Properties predicted by machine learning:

At the ML-r2SCAN level, orthorhombic AuGa3La4 in Pmm2 shows an imaginary part of the interband dielectric function at 1.5 eV of 23. According to ML-r2SCAN, hexagonal Al3NiSc2 in P6_3/mmc has an imaginary part of the interband dielectric function at 1.5 eV of 23. At the ML-r2SCAN level, trigonal PdRu2Si2Sr in P-3m1 shows an imaginary part of the interband dielectric function at 1.5 eV of 17. At the ML-r2SCAN level, orthorhombic Au3Zn4 in Immm shows an imaginary part of the interband dielectric function at 1.5 eV of 15. At the ML-r2SCAN level, trigonal AuFe2Zr3 in P3m1 shows an imaginary part of the interband dielectric function at 1.5 eV of 27. At the ML-r2SCAN level, TiSn2 in P21/c shows an imaginary part of the interband dielectric function at 1.5 eV of 30. According to ML-r2SCAN, tetragonal Au4Ga5Ta in P4/mmm has an imaginary part of the interband dielectric function at 1.5 eV of 32. At the ML-r2SCAN level, ScGe3 in I4/mmm shows an imaginary part of the interband dielectric function at 1.5 eV of 43.